A machine-learned model estimated all of the following values to approximate the stated functional; they are not calculations or measurements. Some random noise has been added.

For zinc-blende CdTe containing one W atom in place of a host Cd atom and Na occupying one Cd site as nearest neighbours (remark: all defects neutral), the pair binding energy at the surrogate HSE06 level of theory is 1.7 eV.
If surrogate HSE06 is used for Cl at a site normally held by O as a nearest neighbour of a single F interstitial in rutile GeO2 (remark: all defects neutral), the resulting pairwise binding energy is 2.9 eV.
If you need the neutral binding energy (referenced to the two isolated neutral defects, positive if pairing is favoured) for As substituting for Hf and the Na_i defect on neighbouring sites in monoclinic HfO2, surrogate HSE06 gives about 2.2 eV.
When Hf at an interstitial site and an interstitial B atom side by side in zinc-blende GaP is treated with surrogate HSE06, the binding energy (neutral pair relative to its separate neutral parts, positive if bound) is 1.9 eV.
The surrogate HSE06 prediction for the neutral-pair binding energy of a complex of Al on the Te sublattice and substitutional Zn on the Te site at nearest-neighbour separation in monolayer MoTe2 is 0.71 eV.
The surrogate HSE06 neutral-pair binding energy for a single vanadium interstitial paired with one vanadium atom in place of a host Ga atom at nearest-neighbour distance in In0.5Ga0.5As, with In and Ga in alternate (001) planes (the real alloy is mostly random) is 1.6 eV.
For the nearest-neighbour pair of Nb occupying one Ti site and Mg occupying one Ti site in SrTiO3, we find the surrogate HSE06 pairing energy (isolated neutral defects minus neutral pair, positive if bound) to be about 3.70 eV.
As for a complex of Ru substituting for Hf and the Ba_Hf substitutional defect at nearest-neighbour separation in monoclinic HfO2, the pair dissociation energy (energy needed to split the neutral pair into isolated neutral defects) with surrogate HSE06 comes out at about 0.71 eV.
Property: binding energy (neutral pair relative to its separate neutral parts, positive if bound); system: the 1NN complex of a single Si atom replacing O with the Cu interstitial in α-Al2O3; surrogate HSE06 value: 4.28 eV.
Surrogate HSE06 predicts the defect binding energy (pair and separate parts all uncharged, positive means bound) for a complex of Re occupying one Si site and substitutional Mg on the Si site at nearest-neighbour separation in Si2N2O (Cmc21) to be 2.57 eV.
Density functional theory with surrogate HSE06 puts the defect binding energy (pair and separate parts all uncharged, positive means bound) for a single Bi atom replacing Si and substitutional Bi on the O site in adjacent positions in the HfSiO4 (I41/amd) lattice at 6.48 eV.
Turning to a complex of the S monovacancy and one Pt atom in place of a host Mo atom at nearest-neighbour separation in monolayer MoS2 (remark: all defects neutral), the surrogate HSE06 pairwise binding energy amounts to 2.4 eV.
Based on surrogate HSE06, the neutral-pair binding energy (positive when the pair is more stable than its separate neutral parts) for the H adatom adjacent to one Zn atom in place of a host Te atom in monolayer MoTe2 is estimated at about 1.3 eV.
Question: For Sr occupying one In site and the Cr_In substitutional defect in adjacent positions in the In0.5Ga0.5As, with In and Ga in alternate (001) planes (the real alloy is mostly random) lattice, what is the association energy (energy released on pairing, with all species neutral) in surrogate HSE06? Answer: about 1.1 eV.
The entry for a defect pair in In2O3 (Ia-3) with the Sn-on-In substitution next to an extra vanadium atom between lattice sites (remark: all defects neutral) records the surrogate HSE06 pairwise binding energy as -0.5 eV.
This section concerns TiO2 (P42/mnm) containing one As atom in place of a host O atom and the V_O defect as nearest neighbours (remark: all defects neutral), whose pairwise binding energy in surrogate HSE06 is 1.28 eV.
With surrogate HSE06, the pair binding strength (energy by which the neutral pair lies below its separate neutral constituents) for one Au atom in place of a host B atom as a nearest neighbour of Pd at an interstitial site in BN (F-43m) is 5.3 eV.
